Surrogate-model predictions

{"compound": "film of CoSi₂(110) [Fm-3m] on InP(110) [F-43m]", "method": "ML-estimated r2SCAN+rVV10", "remark": "this method failed a lab check: work of separation", "ideal work of separation (W_sep) [J/m^2]": 1.5}